Estimates, from a fitted model

# ML-estimated static dielectric constant; ML-estimated band gap [electronvolts]; ML-estimated melting point [K]; ML-estimated thermal conductivity [W/(m K)]; ML-estimated average atomic volume [Å³ per atom]
CsPO<sub>3</sub> (cesium metaphosphate) 6.5 7.3 981 1.5 18.75
NaRbMoO<sub>4</sub> 6.1 4.5 1069 1.7 17.63
Sc<sub>2</sub>FeS<sub>3.95</sub>O<sub>0.05</sub> 13 1.7 1771 3.1 20.7
Ba3Ti5O13 46 3.3 1889 2.4 12.92
orthorhombic ScPt<sub>3</sub>O<sub>6</sub> (Cmmm, #65) 15 0.8 1667 15 11.36
GdCa<sub>2</sub>NbO<sub>6</sub> 29 4.1 2357 2.0 13.21
Hf<sub>3</sub>Sc<sub>6</sub>Ga<sub>6</sub>Pt<sub>2</sub>O<sub>28</sub> 19 3.1 1915 2.7 11.19
Sr<sub>2</sub>EuNbO<sub>6</sub> 32 3.5 2368 2.4 14.32
NaScAs<sub>2</sub>H<sub>2</sub>O<sub>8</sub> 9 5.0 1070 2.3 12.09
MgO8Ta2Ti (P2/c) 24 3.8 1948 3.0 11.07
SrZrGe3O9 10 5.2 1786 2.2 14.39
Rb<sub>2</sub>SeW<sub>3</sub>O<sub>12</sub> 17 3.5 1047 1.4 15.33
Pd<sub>3</sub>Te<sub>2</sub>Br<sub>2</sub>O<sub>6</sub> 9 1.8 963 2.7 18.26
MnWS<sub>4</sub> 13 1.7 1273 7.3 20.4
Sr<sub>5</sub>Ta<sub>2.91</sub>Nb<sub>1.09</sub>O<sub>15</sub> 34 4.1 2039 1.5 13.37
tetragonal Dy<sub>0.61</sub>Yb<sub>0.39</sub>AsO<sub>4</sub> (I4<sub>1</sub>/amd, #141) 10 4.2 1928 5.8 13.02
Ce0.93La0.07S1.915 19 1.8 1873 1.6 22.9
KTm6Si3IO18 12 4.8 1849 1.8 13.13
YbCu<sub>4</sub>ClO<sub>9</sub> 12 1.7 1116 2.2 12.77
Ba<sub>0.79</sub>Ca<sub>0.21</sub>SO<sub>3</sub> 9 5.7 1262 1.6 15.88
LiBiPt<sub>2</sub>O<sub>4</sub> 23 1.3 1380 4.4 13.02
CoC<sub>2</sub>S<sub>4</sub> 7.8 2.4 726 3.9 18.58
La2MgAlRhSe7 15 1.3 1414 0.77 24.2
Ca<sub>3</sub>TeO<sub>6</sub> (calcium orthotellurate) 13 4.2 2366 3.4 12.93